Approximate values: calculated results with some random noise added.

Going by approximate PBE0, the ε(−/2−) − Ev for a vacancy–vacancy defect pair (Vac_O–Vac_O) in cubic Sc2O3 (Ia-3) (remark: at or just beyond a band edge in HSE06) should be 6.4 eV.
Using approximate PBE0, we find that the ε(2−/4−) − Ev for F on O's site next to Ge on La's site in hexagonal La2O3 (P-3m1) (remark: the host may rearrange around F_O–Ge_La(-2)) is 4.9 eV.
Approximate DFT (r2SCAN) ε(+/−) − Ev for a vacancy–hydrogen defect pair (Vac_Zn–H_i) in InGaZnO4 (P2/m, atomically ordered alloy) (remark: the host may rearrange around v_Zn–H_i(+1)): about -0.2 eV.
The approximate hybrid DFT (HSE06) value of the ε(5+/4+) − Ev for a calcium–nitrogen defect pair (Ca_Al–N_O) in alpha-Al2O3 (remark: Ca_Al–N_O(+5) may not be converged; Ca_Al–N_O(+4) can rearrange into a lower defect; Ca_Al–N_O(+4) may not be converged; the host may rearrange around Ca_Al–N_O(+4)) is about -0.2 eV.
The ε(−/3−) − Ev for a magnesium–fluorine defect pair (Mg_Zr–F_i) in m-ZrO2 (remark: Mg_Zr–F_i(-1) can rearrange into a lower defect; Mg_Zr–F_i can rearrange into a lower defect), according to approximate hybrid DFT (HSE06), is 1.83 eV.
This section concerns a carbon–carbon defect pair (C_O–C_O) in ferroelectric orthorhombic HfO2 (remark: a level of C_O–C_O may be missing), whose ε(+/0) − Ev in approximate DFT (r2SCAN) is 2.42 eV.
Estimated ε(0/−) − Ev for a nitrogen–fluorine defect pair (N_O–F_i) in bixbyite In2O3 (remark: N_O–F_i(0) can rearrange into a lower defect; the host may rearrange around N_O–F_i(0); N_O–F_i can rearrange into a lower defect) (approximate DFT (r2SCAN)): 1.32 eV.
Approximate DFT (r2SCAN) | a carbon–rhenium defect pair (C_S–Re_W) in 2H-WS2 (P63/mmc) | ε(0/−) − Ev | 0.89 eV
Going by approximate PBE0, the ε(2+/+) − Ev for Ti on Hf's site next to interstitial N in monoclinic HfO2 (P21/c) (remark: Ti_Hf–N_i can rearrange into a lower defect) should be 2.50 eV.
This section concerns Y on Ge's site in alpha-quartz GeO2 (P3121) (remark: Y_Ge can rearrange into a lower defect; the host may rearrange around Y_Ge(+1); the host may rearrange around Y_Ge(+2); a lower state of Y_Ge(+2) may be missing), whose ε(2+/+) − Ev in approximate hybrid DFT (HSE06) is about 0.25 eV.
The approximate DFT (r2SCAN) result for the ε(+/0) − Ev of a nitrogen–phosphorus defect pair (N_O–P_Ge) in α-quartz GeO2 (P3121) is about 1.09 eV.
What does approximate hybrid DFT (HSE06) give for the ε(2−/3−) − Ev of a carbon–vacancy defect pair (C_N–Vac_O) in Si2N2O (Cmc21) (remark: at or just beyond a band edge in HSE06)? 6.5 eV.
The approximate DFT (r2SCAN) number for the ε(2+/0) − Ev of C on B's site next to Si on B's site in BN (F-43m) is about 3.08 eV.
